Machine-learning estimates, not calculations

compound	theory	remark	W_sep [J m⁻²]
Zr2Si(211) on ZrTe(10-10)	ML-estimated r2SCAN+rVV10	-	1.48
LaZn(111) on Be(10-11)	ML-estimated r2SCAN+rVV10	-	2.29
Co2MnGa(111) on NiGe(101)	ML-estimated r2SCAN+rVV10	-	3.99
TiAl(101)–Ta-ended tungsten carbide-structured TaN(10−11) interface	ML-estimated r2SCAN+rVV10	this method has passed no lab check, and failed one on pairs that react	3.91
Pnma PtSi(100) on Fm-3m CaF2(110)	ML-estimated r2SCAN+rVV10	this method failed a lab check: work of separation	0.76
Ta(110) on CdSiAs2(110)	ML-estimated r2SCAN+rVV10	this method failed a lab check: work of separation	2.93
I4/m Nb4N5(001) on Pm-3n V3Si(110)	ML-estimated r2SCAN+rVV10	-	3.98
Cu(001)–HfC(110) interface	ML-estimated r2SCAN+rVV10	this method has passed no lab check, and failed one on pairs that react	3.58
I4/mcm Ta2Si(112) on P-3m1 SrMg2Bi2(0001)	ML-estimated r2SCAN+rVV10	this method failed a lab check: work of separation	2.19
Ni3Sn4(100) on ScB2(10-11)	ML-estimated r2SCAN+rVV10	-	2.9
Ag(110) on Ti2AlN(0001)	ML-estimated r2SCAN+rVV10	-	3.04
Hf2N2S(01-11) on Sr3SiO(010)	ML-estimated r2SCAN+rVV10	-	1.11
hexagonal BN(0001) on AlPO4(0001)	ML-estimated r2SCAN+rVV10	-	0.38
Ta2GaC(0001) on CeO2(110)	ML-estimated r2SCAN+rVV10	this method failed a lab check: work of separation	2.97
Pnma NiGe(001) on Pm-3m LaMg(100)	ML-estimated r2SCAN+rVV10	-	2.9
Ta5Si3(110) on W2C(010)	ML-estimated r2SCAN+rVV10	-	6.2
tetragonal YSi2(001) on NiSi2(110)	ML-estimated r2SCAN+rVV10	-	1.58
Pb(001)–SrMoO4(001) interface	ML-estimated r2SCAN+rVV10	this method failed a lab check: a work of adhesion's change between two substrates	0.32
TaB(111) on Li2O(111)	ML-estimated r2SCAN+rVV10	this method failed a lab check: work of separation	1.29
I-42d MgGeP2(110) on Pnma La2TiO5(001)	ML-estimated r2SCAN+rVV10	-	1.5
RbF(100) on LaCuOS(102)	ML-estimated r2SCAN+rVV10	-	0.59
NbAu2(10-11) on HfC(100)	ML-estimated r2SCAN+rVV10	-	2.34
Sb2S3(101) on MoO3(100)	ML-estimated r2SCAN+rVV10	-	0.16
P63/mmc Os(0001) on I-42m Cu2HgGeS4(103)	ML-estimated r2SCAN+rVV10	this method failed a lab check: work of separation	2.88